Rough figures, taken from calculations and perturbed at random.

For substitutional Mg on Ge or Si sites at the Si0.5Ge0.5/Si(110) interface (sheet concentration of 1.19×10¹⁴ atoms/cm²) (remark: another sort of site lies lower; the alloy is an ordered stand-in), the partition energy (inside Si0.5Ge0.5 less inside Si) expected from approximate r2SCAN is -0.47 eV.
For the conduction offset (film less substrate) of Fm-3m LaP(100) on Fm-3m NdN(100) (remark: 4f levels left out), approximate r2SCAN+rVV10 with HSE06 band edges yields about -0.37 eV.
Within approximate HSE06, the binding energy (positive if they attract) (between neutral defects) for substitutional S complexed with an O interstitial (S_Si–O_i) in diamond cubic Si (Fd-3m) comes to about -0.06 eV.
We consider F on the O site complexed with Si on the Sc site (F_O–Si_Sc) in cubic O3Sc2, for which the approximate HSE06 binding energy (positive if they attract) (F_O(+1) + Si_Sc(+1) → F_O–Si_Sc(+2)) is about 0.4 eV.
For the binding energy (positive if they attract) (between neutral defects) of F on the O site complexed with F on the O site (F_O–F_O) in quartz-type GeO2, approximate HSE06 yields 2.5 eV.
The approximate r2SCAN+rVV10 with HSE06 band edges number for the hole barrier from the lower sheet into the upper of a vertical Mo0.75W0.25Se2/WTeS heterostructure of monolayers (remark: this method failed a lab check: barrier for holes) is -0.89 eV.
For substitutional Be on Ge or Si sites at the Ge/Si(110) interface (sheet concentration of 1.59×10¹⁴ atoms/cm²), the energy relative to the main interface site (in place of Si, in the interior of Si) expected from approximate r2SCAN is about 1.1 eV.
Evaluating the segregation energy (from the interior of Si) for substitutional Ga on Ge or Si sites at the Ge/Si(111) interface (sheet concentration of 1.95×10¹⁴ atoms/cm²) with approximate HSE06 gives about -0.50 eV.
What does approximate HSE06 give for the transition level above valence band (-2/-4) of Ge on the Y site complexed with a vacant Y site (Ge_Y–Va_Y) in cubic O3Y2 (Ia-3) (remark: Ge_Y–v_Y(-4) may not be converged)? about 4.88 eV.
Turning to substitutional Te on the Si site at the GaP/Si(001) interface (sheet concentration of 1.69×10¹⁴ atoms/cm²), the approximate HSE06 energy relative to the main interface site (in place of Si, in the second atomic layer of Si) amounts to -0.03 eV.
